Ba2MgN2 (space group No. 139), neutral vacant nitrogen site, N-rich growth conditions; ML-DFT-r2SCAN; formation energy 1.29 eV
Zr9ZnN10 (space group No. 194), neutral vacant zinc site, Zn-rich growth conditions; ML-DFT-r2SCAN; formation energy 0.49 eV
Eu2FeAlAsO3 (space group No. 129), neutral vacant oxygen site, O-rich growth conditions; ML-DFT-r2SCAN; formation energy 5.96 eV
MgZr3N (space group No. 221), neutral vacant nitrogen site, N-rich growth conditions; ML-DFT-r2SCAN; formation energy 4.50 eV
ScHfV4 (space group No. 216), neutral vacant vanadium site, V-rich growth conditions; ML-DFT-r2SCAN; formation energy 1.73 eV
Fe8P (space group No. 139), neutral vacant iron site, Fe-rich growth conditions; ML-DFT-r2SCAN; formation energy 1.24 eV
Eu5Cr2O12 (space group No. 12), neutral vacant oxygen site, O-rich growth conditions; ML-DFT-r2SCAN; formation energy 1.91 eV
SrPd2Bi2 (space group P4/nmm), neutral Pd vacancy, Pd-rich; ML-DFT-r2SCAN; formation energy 0.53 eV
PtGeSe (space group No. 198), neutral vacant germanium site, Ge-rich growth conditions; ML-r²SCAN+rVV10; formation energy 3.17 eV
VPdAu (space group No. 15), neutral vacant gold site, Au-rich growth conditions; ML-DFT-r2SCAN; formation energy 1.57 eV
Zr3RhN (space group No. 63), neutral vacant rhodium site, Rh-rich growth conditions; ML-DFT-r2SCAN; formation energy 3.11 eV
Sc2FeRh5B2 (space group No. 123), neutral vacant iron site, Fe-rich growth conditions; ML-DFT-r2SCAN; formation energy 1.50 eV